ML-r²SCAN with HSE06 band edges predicts that a molybdenum-on-selenium antisite in WMo2Se4S2 (P3m1, #156) (growth conditions giving the lowest defect formation energy) (remark: further charges may be stable) has a formation energy with Fermi level in mid gap of 3.75 eV. an ML model of the study of a defect (r²SCAN+rVV10, against HSE06's band edges) predicts that As on S's site in KYS2 (R-3m) (remark: further charges may be stable) has a defect's formation energy in mid-gap, under the growth that favours it of 1.29 eV. an ML model of the study of a defect (r²SCAN+rVV10, against HSE06's band edges) gives a lanthanum dopant on a strontium site in Sr2AuP (P21/m, #11) (remark: further charges may be stable) a defect's formation energy in mid-gap, under the growth that favours it of 0.16 eV. ML-r²SCAN with HSE06 band edges gives an arsenic dopant on a sulfur site in AgBe2FeS4 (I-42m, #121) (growth conditions giving the lowest defect formation energy) (remark: further charges may be stable) a formation energy with Fermi level in mid gap of 1.67 eV. ML-r²SCAN with HSE06 band edges gives a cobalt vacancy defect in CoTi2WN5 (P-1, #2) (growth conditions giving the lowest defect formation energy) (remark: further charges may be stable) a formation energy with Fermi level in mid gap of 1.02 eV. ML-r²SCAN with HSE06 band edges gives a lithium dopant on a calcium site in CaCuP (P63/mmc, #194) (growth conditions giving the lowest defect formation energy) (remark: further charges may be stable) a formation energy with Fermi level in mid gap of -0.22 eV. ML-r²SCAN with HSE06 band edges gives an oxygen vacancy defect in LaCu3O6 (Imma, #74) (growth conditions giving the lowest defect formation energy) (remark: further charges may be stable) a formation energy with Fermi level in mid gap of 0.69 eV. ML-r²SCAN+rVV10 with HSE06 band edges predicts that a palladium dopant on a silver site in AgCuZnSnTe4 (I-4, #82) (growth conditions giving the lowest defect formation energy) (remark: further charges may be stable) has a formation energy with Fermi level in mid gap of 0.98 eV. ML-r²SCAN+rVV10 with HSE06 band edges predicts that an iron dopant on an antimony site in Ga4Sb3As (I-42m, #121) (growth conditions giving the lowest defect formation energy) (remark: further charges may be stable) has a formation energy with Fermi level in mid gap of 1.57 eV. an ML model of the study of a defect (r²SCAN+rVV10, against HSE06's band edges) gives an arsenic dopant on a selenium site in NaLaSe2 (R-3m, #166) (remark: further charges may be stable) a defect's formation energy in mid-gap, under the growth that favours it of 1.03 eV. ML-r²SCAN+rVV10 with HSE06 band edges predicts that a magnesium-on-sulfur antisite in CaMgS2 (Pmma, #51) (growth conditions giving the lowest defect formation energy) (remark: further charges may be stable) has a formation energy with Fermi level in mid gap of 1.57 eV. ML-r²SCAN with HSE06 band edges predicts that a zinc vacancy defect in ZnPd2S4 (P21/m, #11) (growth conditions giving the lowest defect formation energy) (remark: further charges may be stable) has a formation energy with Fermi level in mid gap of 1.26 eV. an ML model of the study of a defect (r²SCAN, against HSE06's band edges) gives S on F's site in RbAg2F7 (C2/c) (remark: further charges may be stable) a defect's formation energy in mid-gap, under the growth that favours it of 5.63 eV. ML-r²SCAN with HSE06 band edges predicts that a gold interstitial defect in CaGeSiO5 (C2/c, #15) (growth conditions giving the lowest defect formation energy) (remark: further charges may be stable) has a formation energy with Fermi level in mid gap of 5.44 eV. ML-r²SCAN with HSE06 band edges predicts that a samarium dopant on a zinc site in CdZn7Se8 (F-43m, #216) (growth conditions giving the lowest defect formation energy) (remark: further charges may be stable) has a formation energy with Fermi level in mid gap of 1.03 eV. ML-r²SCAN with HSE06 band edges gives a boron dopant on a carbon site in antifluorite Be2C (growth conditions giving the lowest defect formation energy) (remark: further charges may be stable) a formation energy with Fermi level in mid gap of 0.64 eV. ML-r²SCAN with HSE06 band edges gives a rhodium dopant on a bismuth site in monoclinic perovskite BiScO3 (growth conditions giving the lowest defect formation energy) (remark: further charges may be stable) a formation energy with Fermi level in mid gap of 1.78 eV. ML-r²SCAN+rVV10 with HSE06 band edges predicts that a gold dopant on a zinc site in CdZn4Te4Se (Imm2, #44) (growth conditions giving the lowest defect formation energy) (remark: further charges may be stable) has a formation energy with Fermi level in mid gap of 0.55 eV. ML-r²SCAN+rVV10 with HSE06 band edges gives a terbium dopant on a cadmium site in CdS (P63mc, #186) (growth conditions giving the lowest defect formation energy) (remark: further charges may be stable) a formation energy with Fermi level in mid gap of 0.28 eV. an ML model of the study of a defect (r²SCAN+rVV10, against HSE06's band edges, with one trapped carrier's self-interaction removed) gives a lithium dopant on a cadmium site in Mg2Cd3TeS4 (I-4m2, #119) (remark: further charges may be stable) a defect's formation energy in mid-gap, under the growth that favours it of 0.09 eV. an ML model of the study of a defect (r²SCAN, against HSE06's band edges) predicts that interstitial Ar in Ca3Al3AsSi2O14 (P321) (remark: further charges may be stable) has a defect's formation energy in mid-gap, under the growth that favours it of 4.79 eV. an ML model of the study of a defect (r²SCAN, against HSE06's band edges) gives interstitial H in YZnAsSe (P3m1) (remark: further charges may be stable) a defect's formation energy in mid-gap, under the growth that favours it of 1.48 eV. an ML model of the study of a defect (r²SCAN, against HSE06's band edges) predicts that a fluorine dopant on a selenium site in La2MgO2Se2 (P-4m2, #115) (remark: further charges may be stable) has a defect's formation energy in mid-gap, under the growth that favours it of 0.13 eV. ML-r²SCAN+rVV10 with HSE06 band edges gives a niobium dopant on a magnesium site in MgCd3S4 (Fdd2, #43) (growth conditions giving the lowest defect formation energy) (remark: further charges may be stable) a formation energy with Fermi level in mid gap of 0.96 eV.